Surrogate-model predictions

Cu15Si4(110) (I-43d) deposited on Rb2S(110) (Fm-3m) by ML-r²SCAN+rVV10 (remark: this method failed a lab check: work of separation) → work of separation 0.92 J/m²
Al(111) on ZnTiO3(0001) (ilmenite structure) by ML-r²SCAN+rVV10 (remark: this method failed a lab check: a work of adhesion's change between two substrates) → work of separation 1.07 J/m²
Cu2MgSiS4(110) (Pmn21) deposited on ScN(100) (Fm-3m) by ML-r²SCAN+rVV10 → work of separation 0.61 J/m²
W(110) (Im-3m) deposited on Sr2Ge(001) (Pnma) by ML-r²SCAN+rVV10 (remark: this method failed a lab check: work of separation) → work of separation 2.05 J/m²
P42/mnm RuO2(100) on Pnma ThSe2(101) by ML-r²SCAN+rVV10 (remark: this method failed a lab check: work of separation) → work of separation 1.69 J/m²
Pm-3m YbIn(110) on P3121 BeF2(10-10) by ML-r²SCAN+rVV10 (remark: this method failed a lab check: work of separation) → work of separation 1.22 J/m²
I4/mcm Mo5Si3(100) on I4/mmm Ba3In2O6(001) by ML-r²SCAN+rVV10 (remark: this method failed a lab check: work of separation) → work of separation 2.39 J/m²
HfO2(100) (P42/nmc) deposited on Ba2BiSbO6(11-20) (R-3) by ML-r²SCAN+rVV10 → work of separation 2.07 J/m²
Pnma SrH2(100) on Pnma SrCaGe(100) by ML-r²SCAN+rVV10 → work of separation 0.53 J/m²
P4/mmm FePt(101) on P213 PtAl(100) by ML-r²SCAN+rVV10 → work of separation 2.82 J/m²
Sr2ZnN2(001) (I4/mmm) deposited on K2Se(111) (Fm-3m) by ML-r²SCAN+rVV10 → work of separation 0.35 J/m²
TiSe2(0001) (P-3m1) deposited on PdCoO2(01-12) (R-3m) by ML-r²SCAN+rVV10 → work of separation 0.73 J/m²
ZrMo2(111) (Fd-3m) deposited on NiF2(101) (P42/mnm) by ML-r²SCAN+rVV10 (remark: this method failed a lab check: work of separation) → work of separation 1.71 J/m²
Cu3Au(111) on BaO(110) (rock salt structure) by ML-r²SCAN+rVV10 (remark: this method failed a lab check: a work of adhesion's change between two substrates) → work of separation 1.13 J/m²
Pnma Co2Si(100) on P21 HfZrO4(001) [ferroelectric hafnia (100)] by ML-r²SCAN+rVV10 (remark: this method failed a lab check: work of separation) → work of separation 2.12 J/m²
Im-3m Li(110) on P63mc MgTe(10-10) by ML-r²SCAN+rVV10 (remark: this method failed a lab check: work of separation) → work of separation 0.83 J/m²
Pnma IrGe(001) on P63/mmc Ru(10-10) by ML-r²SCAN+rVV10 → work of separation 4.07 J/m²
Ta2N(10-10) (P-31m) deposited on ZrTe(10-11) (P-6m2) by ML-r²SCAN+rVV10 → work of separation 3.36 J/m²
Ca(100) (Fm-3m) deposited on Si(111) (Fd-3m) by ML-r²SCAN+rVV10 (remark: this method failed a lab check: work of separation) → work of separation 2.65 J/m²
Imma BaAg2(011) on Pm-3m SrHg(110) by ML-r²SCAN+rVV10 → work of separation 1.08 J/m²
Nb(111) (Im-3m) deposited on LuRh2(111) (Fd-3m) by ML-r²SCAN+rVV10 → work of separation 4.59 J/m²
LaInO3(100) (Pnma) deposited on BaSrTi2O6(100) (I4mm) [perovskite (110)] by ML-r²SCAN+rVV10 → work of separation 2.49 J/m²
Zr3O(10-11) (R-3c) deposited on Ca3Ti2O7(100) (Cmc21) by ML-r²SCAN+rVV10 (remark: this method failed a lab check: work of separation) → work of separation 1.59 J/m²
Au(001) on NaTaO3(001) (orthorhombic perovskite structure) by ML-r²SCAN+rVV10 (remark: this method failed a lab check: a work of adhesion's change between two substrates) → work of separation 0.67 J/m²
TiSi2(001) (Fddd) deposited on Ca3BN3(110) (P4/mmm) by ML-r²SCAN+rVV10 (remark: this method failed a lab check: work of separation) → work of separation 2.01 J/m²
Co2Si(101) (Pnma) deposited on Nb3B2(111) (P4/mbm) by ML-r²SCAN+rVV10 → work of separation 5.04 J/m²
Pm-3m TiRe(110) on I4/mcm Ta2Si(211) by ML-r²SCAN+rVV10 → work of separation 5.45 J/m²
F-43m TbNiSb(110) on Fm-3m MgO(100) by ML-r²SCAN+rVV10 → work of separation 0.8 J/m²
YB2(11-20) (P6/mmm) deposited on Hf2S(0001) (P63/mmc) by ML-r²SCAN+rVV10 → work of separation 3.34 J/m²
Te2O5(100) (P21) deposited on MoTe2(0001) (P63/mmc) by ML-r²SCAN+rVV10 → work of separation 0.35 J/m²
AlSb(111)A (F-43m) deposited on CdSe(0001)B (P63mc) by ML-r²SCAN+rVV10 → work of separation 1.67 J/m²
ZnS(110) (F-43m) deposited on ScPdSb(100) (F-43m) by ML-r²SCAN+rVV10 → work of separation 0.81 J/m²